A fitted model's guesses for real and hypothetical materials (not simulated directly).

BaCoOSe [No. 63]; ML-r²SCAN and HSE06; Δn: 0.145
Ag4HfS4 [No. 121]; ML-HSE06; Δn: 0.047
HgMgS2 [Pmn21]; ML-HSE06; Δn: 0.072
BaC2 [I4/mmm]; ML-HSE06; Δn: 0.129